Estimates, from a fitted model

Columns: ML-estimated formation enthalpy [eV atom⁻¹]; ML-estimated melting point [kelvin]; ML-estimated shear modulus [gigapascals]; ML-estimated total thermal conductivity [W/m·K]
LiCo: 0.05, 929, 26.4, 44.4
NaH2BrSe: -0.76, 461, 5.7, 1.07
CaTl3Br2Cl3: -1.50, 694, 9.0, 0.372
KTl: -0.21, 659, 6.4, 3.03
EuBe2Ge2: -0.44, 1537, 48.8, 11.9
MoSn: -0.01, 1716, 78, 9.3
Ge0.54TeSn0.46: -0.25, 784, 13.7, 1.00
Ag2Sb: 0.01, 859, 20.8, 25.3
TiSiO4: -3.20, 1677, 89, 6.1
Rb12NiHg3I2Br18: -1.52, 723, 5.8, 0.379
Sm2H12Ni3Se3O21: -1.44, 896, 28.8, 1.66
Mg3S2: -1.26, 1542, 30.5, 16.3
K2Ta7: 0.18, 1862, 33.1, 18.3
BaNi2Al: -0.32, 1216, 22.4, 19.4
LuO12: -0.51, 459, 11.1, 1.54
Fe2MnN: -0.19, 1487, 83, 10.8
Rb2ReBr6: -1.23, 874, 7.1, 0.65
Pb3Ni2: -0.01, 852, 25.8, 19.0
Pna21 Ni2NF: -0.74, 1488, 66, 13.3
BaPr0.1Ce0.9O3: -3.50, 2134, 52, 2.67
TaIn0.94Cu1.06: -0.01, 1453, 68, 21.0
MnPb: 0.04, 1042, 26.2, 8.0
Mn2.8Fe0.2O4: -2.01, 1719, 52, 4.36
I6F6: -0.87, 352, 7.2, 1.21
FeBrO: -1.25, 1016, 18.7, 6.9
Co7Sn: -0.02, 1509, 71, 39.3
Ta5Ru3: -0.33, 2549, 107, 16.6
Y3Sn2: -0.79, 2169, 42.9, 1.97
BiAsSe3: -0.21, 830, 17.4, 0.62
Co3O: -0.46, 1434, 61, 13.6
Ca2CoMoO6: -2.52, 1782, 65, 2.36
HoBr: -1.53, 1441, 18.6, 1.86